Surrogate-model predictions

Within ML-r2SCAN+rVV10, GaP (111)B [F-43m] on top of CaMg₂Sb₂ (0001) [P-3m1] is found to have an ideal work of separation of 1.39 J/m².

Ti₃AlN (100) [Pm-3m] on top of Cr₂AlC (0001) [P6₃/mmc] was studied in ML-r2SCAN+rVV10, where its ideal work of separation equals 4.34 J/m².